Machine-learning estimates, not calculations

hexagonal BN(0001) with a CoSi2(110) overlayer
functional: surrogate r2SCAN+rVV10
remark: this method failed a lab check: work of separation
work of separation W_sep: 0.4 J/m2

I4/mmm In(101) on P-6m2 TaN(10-11)
functional: surrogate r2SCAN+rVV10
work of separation W_sep: 2.8 J/m2

cubic TaN(100) with a Sn(101) overlayer
functional: surrogate r2SCAN+rVV10
work of separation W_sep: 1.5 J/m2

MgCu2(110) with a Zr5Al3C(10-10) overlayer
functional: surrogate r2SCAN+rVV10
work of separation W_sep: 3 J/m2

Nb3Se4(10-10) with a WC(10-10) overlayer
functional: surrogate r2SCAN+rVV10
work of separation W_sep: 2 J/m2

Im-3m Fe(100) on Fd-3m YNi2(100)
functional: surrogate r2SCAN+rVV10
work of separation W_sep: 3.5 J/m2

BeO2H2(011) with a FePt(101) overlayer
functional: surrogate r2SCAN+rVV10
remark: this method failed a lab check: work of separation
work of separation W_sep: 0.6 J/m2

AgI(110) with a Sr4As2O(001) overlayer
functional: surrogate r2SCAN+rVV10
work of separation W_sep: 0.9 J/m2

V2GaC(10-10) with a TaB2(10-11) overlayer
functional: surrogate r2SCAN+rVV10
work of separation W_sep: 1.8 J/m2

Fm-3m LiBr(110) on R3m MoS2(0001)
functional: surrogate r2SCAN+rVV10
work of separation W_sep: 0.2 J/m2

FeRh(100) with a NbB(001) overlayer
functional: surrogate r2SCAN+rVV10
work of separation W_sep: 5.3 J/m2

rhombohedral InSe(0001) with a NiMnSb(111) overlayer
functional: surrogate r2SCAN+rVV10
remark: this method failed a lab check: work of separation
work of separation W_sep: 1.5 J/m2